These notes report only estimates from a machine-learned model of what the named methods would give, not calculations or measurements. Some random noise has been added.

With exchange and correlation described by ML-HSE06 hybrid DFT, the pair binding energy (neutral defects, positive = bound) for a nearest-neighbor As(Sb)–H(Sb) pair in gallium antimonide (GaSb) is 0.25 eV.
For a system consisting of the H–Ag complex (H_O–Ag_i) in monoclinic HfO2 (P2_1/c, No. 14), the ML-HSE06 hybrid DFT binding energy (positive if they attract) (between neutral defects) is 2.80 eV.
Within ML-r2SCAN meta-GGA, the relaxed work of adhesion for orthorhombic perovskite-type CaZrO3(001) coated with W(110), with 6.5 atoms of chlorine per square nanometre at the boundary (remark: not checked against measurements) comes to 0.2 J m⁻².
When an interface between ZrGe2 (C49) and Ge(110) containing the chlorine interstitial (remark: an idealized interface) is treated with ML-r2SCAN meta-GGA, the interface segregation energy (referenced to the dopant inside the semiconductor, negative if the best interface site attracts it) is -3.43 eV.
Turning to a Cr–S defect pair (Cr_{i}–S_{i}) in zinc-blende Si0.5Ge0.5 (an ordered alloy), the ML-HSE06 hybrid DFT binding energy (positive if they attract) (between neutral defects) amounts to 0.9 eV.
